{"compound": "Cr2FeZnAs", "space_group": "P4/mmm", "method": "ML-r2SCAN", "rms Fermi velocity [×10⁵ m/s]": 3.13}
{"compound": "intermetallic Hf₂Au₉Bi", "space_group": "P3̄m1, trigonal", "method": "ML-r2SCAN", "rms Fermi velocity [×10⁵ m/s]": 5.56}
{"compound": "intermetallic Hf₆MnAl₂", "space_group": "P6̄2m, hexagonal", "method": "ML-r2SCAN", "rms Fermi velocity [×10⁵ m/s]": 2.51}
{"compound": "Y₄As₂PSe", "space_group": "P2/m, monoclinic", "method": "ML-r2SCAN+rVV10", "rms Fermi velocity [×10⁵ m/s]": 8.2}
{"compound": "Zr₃Ti₄TaN₈ (zirconium titanium tantalum nitride)", "space_group": "R3̄m, rhombohedral", "method": "ML-r2SCAN", "rms Fermi velocity [×10⁵ m/s]": 7.08}
{"compound": "ThUPdPt₂Au", "space_group": "Pm3̄m, cubic", "method": "ML-r2SCAN", "rms Fermi velocity [×10⁵ m/s]": 3.47}
{"compound": "CuAg6In", "space_group": "Amm2", "method": "ML-r2SCAN", "rms Fermi velocity [×10⁵ m/s]": 11.4}
{"compound": "U₂AsN₂", "space_group": "P3̄m1, trigonal", "method": "ML-r2SCAN", "rms Fermi velocity [×10⁵ m/s]": 1.42}
{"compound": "intermetallic AgAu₄Zn₅", "space_group": "P3̄1m, trigonal", "method": "ML-r2SCAN", "rms Fermi velocity [×10⁵ m/s]": 13.6}
{"compound": "intermetallic ScAl₃V₈", "space_group": "P1, triclinic", "method": "ML-r2SCAN", "rms Fermi velocity [×10⁵ m/s]": 1.41}
{"compound": "Y2ZrAgOs4Pt2", "space_group": "P-1", "method": "ML-r2SCAN", "rms Fermi velocity [×10⁵ m/s]": 3.24}
{"compound": "TiMn₂S₂ (titanium manganese sulfide)", "space_group": "R3̄m, rhombohedral", "method": "ML-r2SCAN", "rms Fermi velocity [×10⁵ m/s]": 3.12}
{"compound": "intermetallic Y₂Pt₂Zn", "space_group": "C2/c, monoclinic", "method": "ML-r2SCAN", "rms Fermi velocity [×10⁵ m/s]": 3.60}
{"compound": "Mg₅N₂ (magnesium nitride)", "space_group": "Ibam, orthorhombic", "method": "ML-r2SCAN", "rms Fermi velocity [×10⁵ m/s]": 7.07}
{"compound": "Mo3Ga8", "space_group": "C2/m", "method": "ML-r2SCAN", "rms Fermi velocity [×10⁵ m/s]": 2.65}
{"compound": "Lu₂RuB₆ (lutetium ruthenium boride)", "space_group": "Pbam, orthorhombic", "method": "ML-r2SCAN", "rms Fermi velocity [×10⁵ m/s]": 3.67}
{"compound": "CaRuSb₂ (calcium ruthenium antimonide)", "space_group": "P4/nmm, tetragonal", "method": "ML-r2SCAN", "rms Fermi velocity [×10⁵ m/s]": 7.53}
{"compound": "intermetallic V₂NiPt₃", "space_group": "Cmmm, orthorhombic", "method": "ML-r2SCAN", "rms Fermi velocity [×10⁵ m/s]": 2.66}
{"compound": "Ag6CdGa", "space_group": "P4/mmm", "method": "ML-r2SCAN", "rms Fermi velocity [×10⁵ m/s]": 11.8}
{"compound": "Sr2PtAl3", "space_group": "R-3m", "method": "ML-r2SCAN", "rms Fermi velocity [×10⁵ m/s]": 6.27}
{"compound": "CaTl2", "space_group": "P63/mmc", "method": "ML-r2SCAN", "rms Fermi velocity [×10⁵ m/s]": 6.41}
{"compound": "Y3Si5", "space_group": "Cmcm", "method": "ML-r2SCAN", "rms Fermi velocity [×10⁵ m/s]": 4.14}
{"compound": "Si4Ni8B6Mo3", "space_group": "P-6", "method": "ML-r2SCAN", "rms Fermi velocity [×10⁵ m/s]": 2.44}
{"compound": "Hf5Ga2Bi2", "space_group": "Cmce", "method": "ML-r2SCAN", "rms Fermi velocity [×10⁵ m/s]": 2.55}
{"compound": "La4Er2Si5Pd", "space_group": "Cc", "method": "ML-r2SCAN", "rms Fermi velocity [×10⁵ m/s]": 2.02}
{"compound": "Sc₆MgSb₂ (scandium magnesium antimonide)", "space_group": "P6̄2m, hexagonal", "method": "ML-r2SCAN", "rms Fermi velocity [×10⁵ m/s]": 2.17}
{"compound": "Ba₃CaTiZn₃Sn", "space_group": "P1, triclinic", "method": "ML-r2SCAN", "rms Fermi velocity [×10⁵ m/s]": 2.17}
{"compound": "Ca₂Fe₅CuPt₆Au₃", "space_group": "C2/m, monoclinic", "method": "ML-r2SCAN", "rms Fermi velocity [×10⁵ m/s]": 4.27}
{"compound": "intermetallic Zr₂CoSn₆", "space_group": "Cmmm, orthorhombic", "method": "ML-r2SCAN", "rms Fermi velocity [×10⁵ m/s]": 5.30}
{"compound": "intermetallic Ca₇MgSc₂₂Ru₈", "space_group": "P2₁, monoclinic", "method": "ML-r2SCAN", "rms Fermi velocity [×10⁵ m/s]": 1.55}
{"compound": "intermetallic BaAg₁₀Ga₂", "space_group": "Fmmm, orthorhombic", "method": "ML-r2SCAN", "rms Fermi velocity [×10⁵ m/s]": 7.50}
{"compound": "ordered GeGa₀.₂₅Al₂.₇₅", "space_group": "P4mm, tetragonal", "method": "ML-r2SCAN", "rms Fermi velocity [×10⁵ m/s]": 11.8}